Machine-learning estimates

Formula, Symmetry, Theory, Predicted band gap [eV]
orthorhombic Pd9Bi2Sb, Amm2, ML-DFT (r2SCAN), 0.00
triclinic Li9BiTe3O3, P1, ML-r²SCAN+rVV10, 1.79
SrCa6Pd14Ru7Rh35, Cm, ML-DFT (r2SCAN), 0.00
orthorhombic Sr2Mg2MnSnO6, Imm2, ML-r²SCAN+U, 1.55